Estimated by a model fitted to DFT

surrogate r2SCAN run on tetragonal ZrO2, Si(i) in charge state -2 finished: hopping barrier for long-range diffusion = 1.27 eV
ML-estimated r2SCAN run on Y2O3, vacancy-mediated Cl_O (V_O partner) in charge state +1, bixbyite finished: long-range migration barrier = 2.69 eV
ML-HSE06 run on Sc2O3 (Ia-3), Li migration by the vacancy mechanism, bixbyite, on Sc's site, paired with a vacancy of Sc, charge -5 finished: activation energy for migration = 1.87 eV
ML-predicted r2SCAN run on SiC (F-43m), Ti hopping via vacancies, 3C, on Si's site, paired with a vacancy of Si, charge +4 finished: energy barrier for diffusion (excluding formation) = 5.08 eV
ML-estimated r2SCAN run on zinc-blende ZnSe, As(i)(-1) finished: activation energy for migration = 0.78 eV
surrogate r2SCAN run on silicon, Sb_Si bound to a nearest-neighbour Si vacancy, q = 0 finished: long-range migration barrier = 1.28 eV
estimated r2SCAN run on ZrN (Fm-3m), Mg on Zr moving with a neighbouring V_Zr, rock-salt finished: migration enthalpy = 3.59 eV
ML-r2SCAN run on C (Fd-3m), Ni(i) [+2], diamond-cubic finished: hopping barrier for long-range diffusion = 1.07 eV
estimated r2SCAN run on ZnO (P63mc), interstitial N diffusion, wurtzite, charge +3 finished: diffusion barrier = 1.46 eV
ML-predicted r2SCAN run on wurtzite AlN, Te in interstitial configuration in the +2 charge state finished: activation energy for migration = 1.74 eV